Estimates from a network trained on simulations for materials that may not exist (not simulated directly):

ML-r2SCAN meta-GGA run on amorphous Ga0.56Ta0.31Sn0.13O1.875 (remark: a learned potential made the glass) finished: zero-frequency dielectric constant = 13
ML-r2SCAN+rVV10 run on Fm-3m BaO(100) on I4/m Ti5Se4(110) (remark: this method failed a lab check) finished: interface separation energy = 1.0 J/m2
ML-r2SCAN meta-GGA run on TlGa2Cl6 [P-31m], (10-10) surface finished: surface formation energy = 0.0 J/m2
ML-r2SCAN meta-GGA run on Zr3Hg [Pm-3n], (221) surface finished: work function = 3.6 eV
ML-r2SCAN meta-GGA run on Ba3La3NdB2O12 [P3] (remark: without LO-TO splitting) finished: top zone-centre optical mode = 1087 cm^-1
ML-r2SCAN+rVV10 run on C12H6Cl2Cu2GaN8 [C2/c] finished: valence-band hole effective mass = 14 m₀
ML-r2SCAN with HSE06's shift run on amorphous Ga0.12Te0.34S0.54 (remark: a learned potential made the glass; this method failed a lab check) finished: estimated Tauc-plot optical bandgap = 0.8 eV
ML-r2SCAN meta-GGA run on NaVO3 (sodium vanadium trioxide) [R3c] finished: high-frequency dielectric constant = 5.1
ML-r2SCAN+rVV10 run on 2L-PtCu2S4 (remark: this method failed a lab check) finished: separation work = 0.43 J/m2
ML-r2SCAN+rVV10 with HSE06 band edges run on Re (0001) on BaF2 (110) finished: n-SBH = 3.4 eV
ML-r2SCAN meta-GGA run on Tm3Rh3Ga8(130) surface [Immm] finished: surface formation energy = 1.4 J/m2
ML-r2SCAN meta-GGA run on CrPt6Al [P4/mmm] finished: modulus of rigidity (G) = 90 GPa